Estimates from a network trained on simulations for materials that may not exist (not first-principles results):

Q: What does ML-r²SCAN give for Nb2TiSnO6N2 (P-1)?
A: The predicted energy band gap is 2.23 eV.

Q: What does ML-r²SCAN give for Ga2CuAc3 (Cmcm)?
A: The predicted energy band gap is 0.00 eV.

Task: estimate the ML-r²SCAN result for Pt3MgLa2 (R-3m).
Answer: predicted energy band gap 0.00 eV

Q: What does ML-GGA-PBEsol give for Nb5Mg4 (I4/m)?
A: The predicted energy band gap is 0.00 eV.

Q: What does ML-r²SCAN give for HfMgCu4GeAu3 (P1)?
A: The predicted energy band gap is 0.00 eV.

Q: What does ML-r2SCAN+rVV10 give for CuCs4P2Cl12 (C2/m)?
A: The predicted energy band gap is 0.59 eV.

Q: What does ML-r2SCAN+rVV10 give for NbY2B6 (P6/mmm)?
A: The predicted energy band gap is 0.00 eV.

Q: What does ML-r²SCAN give for Sc4Zr3O12 (scandium zirconate) (Pmmm)?
A: The predicted energy band gap is 3.55 eV.

Task: estimate the ML-r²SCAN result for Al2Ga5Pt (P-6m2).
Answer: predicted energy band gap 0.00 eV

Q: What does ML-r2SCAN+rVV10 give for MoSnSe5 (P3m1)?
A: The predicted energy band gap is 0.06 eV.

Task: estimate the ML-r2SCAN+U result for Zn14MnHf2F33 (C2).
Answer: predicted energy band gap 0.64 eV

Task: estimate the ML-r²SCAN result for CaTb2ZnO5 (Pnma) (remark: 4f levels left out).
Answer: predicted energy band gap 3.30 eV

Q: What does ML-r²SCAN give for MgSc2Th (Fm-3m)?
A: The predicted energy band gap is 0.00 eV.

Task: estimate the ML-r²SCAN result for Sn5Te4PtSe12S8 (P-1).
Answer: predicted energy band gap 0.83 eV

Q: What does ML-r²SCAN give for Ir7Si (Fmm2)?
A: The predicted energy band gap is 0.00 eV.

Task: estimate the ML-r²SCAN result for Ti6Mg3Li14O16 (Cc).
Answer: predicted energy band gap 0.38 eV